Surrogate-model predictions

Within ML-HSE06, an Ag_B substitution paired with an In_B substitution in cubic BAs is found to have a binding energy (positive if they attract) (between neutral defects) of 0.18 eV.
Within surrogate HSE06, the As_O-Ti_Hf complex in monoclinic HfO2 is found to have a binding energy (positive if they attract) (between neutral defects) of 0.8 eV.
The V_N-V_N pair in wurtzite AlN was studied in ML-estimated HSE06, where its binding energy (positive if they attract) (v_N(+2) + v_N(+3) → v_N–v_N(+5)) equals -1.88 eV.
Within surrogate HSE06, a complex of B at a site normally held by Ga and an extra Li atom between lattice sites at nearest-neighbour separation in zinc-blende GaP is found to have a binding energy (positive if they attract) (Fermi level at the valence band's top) of -0.01 eV.
Within ML-predicted HSE06, the Cl_O-S_N pair in sinoite (Si2N2O) is found to have a binding energy (positive if they attract) (Cl_O(-1) + S_N(+1) → Cl_O–S_N(0)) of 1.07 eV.
A complex of a Hf_Ga substitution and an Y atom occupying a Ga site in wurtzite GaN was studied in ML-HSE06, where its binding energy (Fermi level at the valence band's top) equals 0.07 eV.
The Lu_Si-Li_i pair in alpha-quartz SiO2 (space group P3221) was studied in estimated HSE06, where its binding energy, neutral complex from neutral partners equals 7.02 eV.
The N interstitial adjacent to one Ga atom in place of a host W atom in 2H-WS2 (space group P63/mmc) was studied in ML-predicted HSE06, where its reaction energy gain for Ga_W(-1) + N_i(0) → Ga_W–N_i(-1) equals 1.17 eV.
Within estimated HSE06, Ag on Y's site next to Ga on O's site in C-type Y2O3 is found to have a binding energy associated with Ag_Y(-2) + Ga_O(+3) → Ag_Y–Ga_O(+1) of 3.42 eV.
Within ML-predicted HSE06, Ga on Hf's site next to Zn on Zr's site in Hf0.5Zr0.5O2 in hafnia's polar orthorhombic form, with Hf and Zr in alternate (001) planes is found to have a binding energy of the pair in charge state -3 of -0.04 eV.
Lutetium on the gallium site beside fluorine at an arsenic site in CuAu-I ordered InGaAs2 (space group P-4m2) (an ordered alloy) was studied in ML-HSE06, where its binding energy (positive if they attract) (F_As(0) + Lu_Ga(0) → F_As–Lu_Ga(0)) equals 1.04 eV.
Within surrogate HSE06, Ag on the Zn sublattice immediately neighbouring C on the O sublattice in wurtzite ZnO is found to have a fixed-charge binding energy for Ag_Zn(-1) + C_O(0) → Ag_Zn–C_O(-1) of 0.36 eV.